Source of all values: a machine-learned model estimating the named method's output, not calculations or measurements. Some random noise has been added.

With the ML-estimated hybrid DFT (HSE06) functional, the binding energy (positive if they attract) (between neutral defects) for N on Si's site next to interstitial Pd in zinc-blende SiGe (F-43m, an ordered alloy) works out to 1.4 eV.
Next is Au (111) bonded to B-terminated NbB2 (0001) (aluminium diboride type) with 9.0e14 atoms/cm² of manganese in between (remark: this method has passed no lab check, and failed one on pairs that react), where ML-estimated r2SCAN+rVV10 puts the work of separation (relaxed, with the impurity staying on whichever surface gives the lower energy) at 3.0 J/m2.
System: the C49-TiSi2 (C49)/Ge (110) interface with the Ni_i defect (remark: an idealized interface); functional: ML-estimated DFT (r2SCAN); interface segregation energy (referenced to the dopant inside the semiconductor, negative if the best interface site attracts it): -1.8 eV.
According to ML-estimated DFT (r2SCAN), the impurity-modified work of separation for the Ni (001)-on-HfO2 (001) (baddeleyite structure) interface carrying 11.4 atoms of oxygen per square nanometre (remark: not checked against measurements) equals 0.1 J/m2.
[ML-estimated hybrid DFT (HSE06)] The Eb (neutral defects, positive = bound) for a Hf–Mn defect pair (Hf(C)–Mn(i)) in C (Fd-3m) is 3.2 eV.
Modelling a complex of the Mo interstitial and Te replacing O in rutile TiO$_{2}$ with ML-estimated hybrid DFT (HSE06), one finds that the pairing energy for neutral pair from neutral constituents (energy released on pairing) is -0.60 eV.
The entry for the (B_i + Mn_i) complex in germanium records the ML-estimated hybrid DFT (HSE06) binding energy of the complex for neutral pair from neutral constituents (positive if bound) as 2.6 eV.
The ML-estimated DFT (r2SCAN) functional places the work of separation after relaxation for an overlayer of Cr (110) on TiSi-terminated Ti5Si3 (10-11) (Mn5Si3 type) with nitrogen impurities at 7.4e14 cm⁻² at the buried interface (remark: not checked against measurements) at 3.2 J/m2.
Evaluating the binding energy (> 0 is attractive) for neutral defects for a pair made of a Nb-for-Hf substitution and an interstitial Au atom (Nb_Hf–Au_i) in m-hafnium(IV) oxide with ML-estimated hybrid DFT (HSE06) gives 2.8 eV.
The ML-estimated DFT (r2SCAN) functional places the relaxed interfacial work of separation for SrO (001) (rock salt type) covered first with an amount of boron equivalent to 0.88 ML and then with Ag (001) (remark: not checked against measurements) at 1.2 J/m2.
Question: For carbon substituting for Si at the Ta2C (relaxed from COD 8101059)/Si (100) interface (remark: an idealized interface), what is the interface segregation energy (lowest-energy interface site minus semiconductor bulk site) in ML-estimated DFT (r2SCAN)? Answer: about -0.37 eV.
Within ML-estimated r2SCAN+rVV10, the interfacial work of separation for an overlayer of Ta (110) on HfO2 (001) (tetragonal zirconia structure) with fluorine at 0.80 monolayer coverage at the buried interface (remark: this method failed a lab check: a work of adhesion's change between two substrates) comes to 1.1 J/m2.
Within the ML-estimated hybrid DFT (HSE06) approximation, the binding energy E$_{b}$ (neutral defects, energy released on pairing) for vanadium on Ge's site next to interstitial Fe in diamond-cubic Ge (Fd-3m) takes the value 1.6 eV.
With exchange and correlation described by ML-estimated r2SCAN+rVV10, the relaxed separation work (lower of the values for leaving the impurity on the film or on the substrate) for RuO2 (100) (rutile type) coated with Au (111), with silicon at 0.62 monolayer coverage at the boundary (remark: this method has passed no lab check, and failed one on pairs that react) is 1.2 J/m2.
At the ML-estimated DFT (r2SCAN) level, the interfacial segregation energy (energy at the preferred interface site, taking the semiconductor interior as zero) for interstitial niobium at the buried interface of Ni3Sn4 (relaxed from COD 2106093)-covered Si (111) (remark: an idealized interface) is -1.9 eV.
For interstitial Li next to interstitial Sc in diamond cubic Si (Fd-3m), the E$_{bind}$ for neutral defects (positive if bound) expected from ML-estimated hybrid DFT (HSE06) is 0.99 eV.
The table lists the ML-estimated r2SCAN+rVV10 separation energy per unit area (after relaxation, impurity kept on the side that minimizes the energy) for MgWO4 (010) (wolframite type) covered first with oxygen at 0.60 monolayer coverage and then with Au (111) (remark: this method failed a lab check: a work of adhesion's change between two substrates) as 0.28 J/m2.
With ML-estimated DFT (r2SCAN), the segregation energy (energy change on moving the dopant from inside the semiconductor to its most stable interface site) for a substitutional indium atom at the interface of ZrGe2 on SiGe (100) (remark: an idealized interface) is -0.7 eV.
